Compound & Symmetry & Theory & Result \\
\hline
TlUWO6 & P21/m & ML-r2SCAN+U and HSE06 & ε_∞ 4.4 \\
DySnO3Cl & C2/m & ML-DFT (r2SCAN) & high-frequency dielectric constant ε_∞ (r2SCAN) 3.6 \\
AgDySe2 & R-3m & ML-DFT (r2SCAN) & ε_∞ 7.9 \\
ScGaS3 & C2/m & ML-DFT (r2SCAN) & high-frequency dielectric constant ε_∞ (r2SCAN) 6.3 \\
CsCa3SiAs & I41md & ML-HSEsol & ε_∞ 7.6 \\
BaSr2LiMgBiS6 & P1 & ML-r2SCAN and r2SCAN+rVV10 & ε_∞ 5.7 \\
Mg2SnP2Te & P21/c & ML-hybrid DFT (HSE06) & ε_∞ 7.0 \\
Sr2Fe2SiO7 & P-4m2 & ML-hybrid DFT (HSE06) & ε_∞ 3.4 \\
Ag3BSe3 & Pnn2 & ML-DFT (r2SCAN) & ε_∞ 7.9 \\
CuTiZrS3 & Cmcm & ML-DFT (r2SCAN) & ε_∞ 16 \\
MgCdTe2 & P63mc & ML-r2SCAN and r2SCAN+rVV10 & ε_∞ 6.0 \\
Rb2Ni2TeO6 & R3m & ML-HSE06, on the structure from r2SCANh & high-frequency dielectric constant (HSE06) 3.3 \\
MnInGaAlO6 & P31m & ML-hybrid DFT (HSE06) & ε_∞ 4.0 \\
NdYF3 & C2/m & ML-DFT (r2SCAN) & high-frequency dielectric constant ε_∞ (r2SCAN) 6.3 \\
Ba4Sr2Pu3Hf3O18 & C2/m & ML-hybrid DFT (HSE06) & ε_∞ 4.1 \\
La2NiPtO6 & P21/c & ML-hybrid DFT (HSE06) & ε_∞ 5.3 \\